{"formula": "YAgSe2", "sg": "P212121", "case": "interstitial Se", "xc": "ML-r2SCAN with HSE06 band edges", "remark": "further charges may be stable", "trap level Et − Ev (-1/0) [eV]": 1.4}
{"formula": "scandium manganese gallium silicide (Sc₃MnGa₃Si₂)", "sg": "P-62m, #189", "case": "paired Ga-on-Mn and Mn-on-Ga antisites, charge: 0", "xc": "ML-r2SCAN", "formation energy of a pair of neighbouring anti-site defects [eV]": 1.0}
{"formula": "ZnRe2N4", "sg": "Pbcm", "case": "(100) surface, from the bulk band edges", "xc": "ML-HSE06", "valence band maximum below the vacuum level [eV]": 3.7}
{"formula": "Ti10C9Bi", "sg": "P-6m2", "xc": "ML-r2SCAN", "electrical resistivity at 300 K [μΩ·cm]": 29}
{"formula": "Sn₃Re deposited on ZrO₂", "xc": "ML-r2SCAN", "remark": "a learned potential made the glass", "rigid work of separation [J m⁻²]": 0.4}
{"formula": "PdBi₂ contact to 1L MoS₂", "xc": "ML-r2SCAN+rVV10 with HSE06 band edges", "remark": "this method failed a lab check", "electron barrier height [eV]": 0.2}
{"formula": "RbThS₂F", "sg": "P2₁/m, #11", "case": "interstitial rubidium (Rbᵢ) diffusion, ion charge: 1, path: the easiest", "xc": "ML-HSE06 on a learned potential's paths", "activation barrier for hopping [eV]": 0.2}
{"formula": "ScB₃S₆", "sg": "P321, #150", "xc": "ML-r2SCAN", "high-frequency dielectric constant ε∞ (r2SCAN)": 5.6}
{"formula": "TiPdZn", "sg": "I4mm", "case": "neutral Pd vacancy, Pd-rich", "xc": "ML-r2SCAN", "formation energy [eV]": 2.2}
{"formula": "KSrB₅O₉", "sg": "P2₁/c, #14", "case": "T = 300 K", "xc": "ML-r2SCAN", "isotopically pure lattice thermal conductivity [W/mK]": 1.7}
{"formula": "Sc₃Te₃Se", "sg": "I4₁32, #214", "xc": "ML-r2SCAN+rVV10", "formation enthalpy [eV atom⁻¹]": -1.5}
{"formula": "a-(SnO₂)₀.₅₅(ZnO)₀.₃₃(SiO₂)₀.₁₂", "xc": "ML-r2SCAN", "remark": "a learned potential made the glass", "static relative permittivity εr": 13}
{"formula": "Sb/InAlP₂(001) metal-semiconductor junction", "xc": "ML-r2SCAN with HSE06 band edges", "remark": "this method failed a lab check", "electron barrier height [eV]": 1.1}
{"formula": "amorphous S58Ge34Sn8 oxide", "xc": "ML-r2SCAN+rVV10", "remark": "a learned potential made the glass", "energy of formation ΔEf [eV atom⁻¹]": -1.7}
{"formula": "Sr₂Ge₇O₁₆", "sg": "P-4b2, #117", "case": "germanium on the strontium site, growth conditions giving the lowest defect formation energy", "xc": "ML-r2SCAN with HSE06 band edges", "remark": "further charges may be stable", "defect formation energy at mid-gap [eV]": 1.8}
{"formula": "Sb₂O₅", "sg": "Fm-3m, #225", "case": "(331) slab", "xc": "ML-r2SCAN", "valence band maximum below the vacuum level [eV]": 7.4}
{"formula": "amorphous HfSe2 on GaN", "xc": "ML-r2SCAN with hybrid band edges", "remark": "a learned potential made the glass; this method failed a lab check", "electron barrier height [eV]": 1.0}
{"formula": "scandium manganese cobalt germanide (ScMnCoGe₂)", "sg": "I-4m2, #119", "case": "interstitial germanium (Geᵢ) diffusion, path: the easiest", "xc": "ML-r2SCAN on a learned potential's paths", "activation barrier for hopping [eV]": 0.5}
{"formula": "ScTi₈Ge₂N₆", "sg": "I4/mmm, #139", "xc": "ML-r2SCAN", "intraband plasma frequency [eV]": 3.4}
{"formula": "AgPTe", "sg": "Pnma", "case": "(011) surface", "xc": "ML-r2SCAN", "electron work function [eV]": 5.2}
{"formula": "NiSnTe₆S", "sg": "P3m1, #156", "xc": "ML-r2SCAN+rVV10", "intraband plasma frequency [eV]": 2.4}
{"formula": "amorphous Ti₄₇Zr₃₂B₂₁ alloy", "xc": "ML-r2SCAN", "remark": "a learned potential made the glass; the modulus is about 15% above a fully relaxed glass's", "Young's modulus [GPa]": 104}
{"formula": "a-As₁₈Sb₇Te₃₆Se₃₉", "xc": "ML-r2SCAN+rVV10", "remark": "a learned potential made the glass", "energy of formation ΔEf [eV atom⁻¹]": 0.0}
{"formula": "LaMnGa₃ intermetallic", "sg": "I4mm, #107", "case": "neutral gallium vacancy, at the Ga-rich extreme", "xc": "ML-r2SCAN", "formation energy [eV]": 1.5}
{"formula": "(CH4)8(CS2)", "sg": "C2", "xc": "ML-r2SCAN+rVV10", "formation enthalpy [eV atom⁻¹]": -0.1}
{"formula": "SiCO₄", "sg": "I-4, #82", "xc": "ML-r2SCAN+rVV10", "rigidity modulus [GPa]": 44}
{"formula": "zinc scandium indium selenide (ZnScInSe₄)", "sg": "P31m, #157", "case": "(0001) slab", "xc": "ML-RPBE", "ΔE_H (RPBE) [eV]": 1.1}
{"formula": "La3NTe", "sg": "Pnma", "xc": "ML-r2SCAN+rVV10", "predicted bandgap [eV]": 0.0}
{"formula": "yttrium oxide (Y₂O₃)", "sg": "P-3m1, #164", "case": "sulfur substituting for oxygen", "xc": "ML-r2SCAN with HSE06 band edges", "remark": "further charges may be stable", "trap level Et − Ev (0/+1) [eV]": 1.0}
{"formula": "amorphous Al0.9Nb0.1O1.6 on GaSb", "xc": "ML-r2SCAN with hybrid band edges", "remark": "a learned potential made the glass; this method failed a lab check", "electron barrier height [eV]": 2.0}
{"formula": "Mg2ScMnCo5Pt4", "sg": "Cmcm", "xc": "ML-r2SCAN", "predicted bandgap [eV]": 0.0}
{"formula": "zinc germanide (Zn₅Ge)", "sg": "P-62m, #189", "xc": "ML-r2SCAN", "electrical resistivity at 300 K [μΩ·cm]": 10}